crystal; method; interface dipole [eV]
cubic K(110)/triclinic HfZrO4(001) [baddeleyite (001)]; ML-r²SCAN+rVV10; -1.04